Estimates, from a fitted model

> what's the room-temperature ML-estimated shear wave velocity of Ag2Se0.97S0.03?
1.21 km/s

> what's the room-temperature ML-estimated shear wave velocity of Zr0.9Ti0.1?
2.39 km/s

> what's the room-temperature ML-estimated shear wave velocity of MoC?
5.3 km/s